compound	space group	method	remark	ω_max(Γ) [cm⁻¹]
tetragonal SrCa26(O2)27	I4/mmm	ML-DFT (r2SCAN)	without LO-TO splitting	984
rhombohedral K3Li4Eu7HfO16	R3m	ML-hybrid DFT (HSE06)	without LO-TO splitting	693
orthorhombic Mg4Ni2TcO8	Pmmn	ML-r²SCAN+U	without LO-TO splitting	673
rhombohedral Ga2CrAsO6	R3	ML-r²SCAN+U	without LO-TO splitting	703
TaAu3	Pm-3m	ML-DFT (r2SCAN)	without LO-TO splitting	149
orthorhombic Nb2FeC4	Ibam	ML-DFT (r2SCAN)	without LO-TO splitting	1034
monoclinic NdLuAg2S4O16	P2_1/m	ML-DFT (r2SCAN)	without LO-TO splitting	1257
orthorhombic Na3InAs2	Ibam	ML-r²SCAN+rVV10	without LO-TO splitting	228
tetragonal Cd2SeS	P-4m2	ML-r²SCAN+rVV10	without LO-TO splitting	261
monoclinic BaMg2Si2O7	C2/c	ML-DFT (r2SCAN)	without LO-TO splitting	1047
monoclinic SbP4O12	C2/c	ML-DFT (r2SCAN)	without LO-TO splitting	1345
orthorhombic Sr2CaSi4B2O14	P2_12_12_1	ML-DFT (r2SCAN)	without LO-TO splitting	1223
orthorhombic Fe3OF5	Pmn2_1	ML-r²SCAN+U+rVV10	without LO-TO splitting	664
tetragonal CuZn2InS4	I-42m	ML-DFT (r2SCAN)	without LO-TO splitting	326
orthorhombic BeSiN2	Pca2_1	ML-DFT (r2SCAN)	without LO-TO splitting	981
CoPt2Te6	P-31m	ML-DFT (r2SCAN)	without LO-TO splitting	193
trigonal Sm2Cu(SeO4)2(TeO3)2	P-3m1	ML-DFT (r2SCAN)	without LO-TO splitting	962
Pd2SrSb2	P-3m1	ML-r²SCAN+rVV10	without LO-TO splitting	171
trigonal YSiBiO5	P3_1	ML-DFT (r2SCAN)	without LO-TO splitting	958
trigonal LaCoSeO6	P312	ML-r²SCAN+U	without LO-TO splitting	734
rhombohedral Ca2Mg2(CCl2)Cl2	R-3m	ML-hybrid DFT (HSE06)	without LO-TO splitting	563
monoclinic YV3O9	C2/m	ML-hybrid DFT (HSE06)	without LO-TO splitting	1064
tetragonal InAuGa2Te4	I-4	ML-r²SCAN+rVV10	without LO-TO splitting	206
tetragonal CuAs5S8	P-42m	ML-DFT (r2SCAN)	without LO-TO splitting	394
trigonal MnGeTeO6	P312	ML-r²SCAN+U	without LO-TO splitting	704
Li2MgHgP2	I-42d	ML-DFT (r2SCAN)	without LO-TO splitting	387
Cs3NbTeS3	Pm	ML-r²SCAN+rVV10	without LO-TO splitting	437
triclinic CaInGaSeS3	P1	ML-DFT (r2SCAN)	without LO-TO splitting	364
monoclinic BaSr2TaInO7	C2/c	ML-DFT (r2SCAN)	without LO-TO splitting	809
tetragonal Ti3CdWS9	I4/mmm	ML-DFT (r2SCAN)	without LO-TO splitting	404
hexagonal LiPr2AgO4	P6_3/m	ML-DFT (r2SCAN)	without LO-TO splitting	637
Ni3SbTe2Se3	C2/c	ML-DFT (r2SCAN)	without LO-TO splitting	229